Crystal & Space group & Functional & Elastic stiffness constant C12 [GPa] \\
\hline
monoclinic LiFe(SeO4)2 & C2/m & ML-r²SCAN+U & 31 \\
hexagonal SrZrGe3O9 & P-6c2 & ML-r2SCAN meta-GGA & 76 \\
triclinic Fe2NiRhSb2 & P1 & ML-r2SCAN meta-GGA & 103 \\
MgSrIn2 & P4/mmm & ML-r2SCAN meta-GGA & 25 \\
triclinic Cu2InAlO2S2 & P1 & ML-r2SCAN meta-GGA & 72 \\
rhombohedral Sc6H5Pt4 & R-3c & ML-r²SCAN+rVV10 & 99 \\
orthorhombic RuW3Mo4 & Pmmm & ML-r2SCAN meta-GGA & 205 \\
orthorhombic CsBeF3 & Pnma & ML-r2SCAN meta-GGA & 16 \\
Na4HfO4 & P-1 & ML-r2SCAN meta-GGA & 39 \\
monoclinic Sr2RhP & P2_1/m & ML-r2SCAN meta-GGA & 30 \\
monoclinic TaV4MoS12 & C2/m & ML-r²SCAN+rVV10 & 22 \\
monoclinic C9H9TeO3 & P2_1 & ML-r²SCAN+rVV10 & 8 \\
Gd2O2Se & P-3m1 & ML-r2SCAN meta-GGA & 80 \\
MgAl2Ge2O8 & C2/c & ML-r2SCAN meta-GGA & 88 \\
trigonal CdRuTeO6 & P312 & ML-r²SCAN and HSE06 & 136 \\
cubic Ca2MgSn & Fm-3m & ML-r2SCAN meta-GGA & 25 \\
SrCa2Cu9Bi6 & P1 & ML-r2SCAN meta-GGA & 44 \\
orthorhombic Fe3CoB3 & Pmc2_1 & ML-r2SCAN meta-GGA & 166 \\
tetragonal Ti2CrNi & P4/mmm & ML-r2SCAN meta-GGA & 105 \\
triclinic AlRh2Te4 & P-1 & ML-r²SCAN+rVV10 & 40 \\
cubic Nb4Cr9Fe2N12O & Fd-3m & ML-r2SCAN meta-GGA & 136 \\
Ca8Y3Mg2Al18Si6Ir3 & P-3m1 & ML-r2SCAN meta-GGA & 44 \\
hexagonal Y8AlSn2AuC4 & P-6m2 & ML-r2SCAN meta-GGA & 54 \\
monoclinic Mg2ZnCdSe4 & C2/m & ML-r2SCAN meta-GGA & 37 \\
I3Mn23 & Pm-3n & ML-r2SCAN meta-GGA & 22 \\
Li2Ce(PO4)2 & I41/amd & ML-r2SCAN meta-GGA & 54 \\
rhombohedral Zr2Al46V8Zn6O & R-3m & ML-r2SCAN meta-GGA & 61 \\
cubic Sr6ZrO8 & Fm-3m & ML-r2SCAN meta-GGA & 54 \\
orthorhombic Pd3Ag & Cmmm & ML-r2SCAN meta-GGA & 140 \\
tetragonal VPd2Zn & P4/mmm & ML-r2SCAN meta-GGA & 69 \\
orthorhombic Ir5Sr & Cmmm & ML-r2SCAN meta-GGA & 167 \\
tetragonal ScMgRh4Zn2 & P4/mmm & ML-r2SCAN meta-GGA & 94 \\